Estimated by a model fitted to DFT

[ML-predicted r2SCAN+rVV10] I4_1/amd BaCu2O2(100) covered by F-43m LiZnP(110): work of separation per unit area = 1 J m-2